Learned estimates of DFT results for materials that may not exist:

Tb2Te4O11 (C2/c, No. 15) was studied in ML-hybrid DFT (HSE06) (remark: 4f levels left out), where its estimated band gap E_g equals 4.63 eV.
CsCaVTe4 (I4/mmm, No. 139) was studied in ML-hybrid DFT (HSE06), where its estimated band gap E_g equals 0.75 eV.
SrTe2O7 (P31, No. 144) was studied in ML-hybrid DFT (HSE06), where its estimated band gap E_g equals 2.94 eV.
Within ML-hybrid DFT (HSE06), Ba2GaO2N (C2/c) is found to have an estimated band gap E_g of 3.24 eV.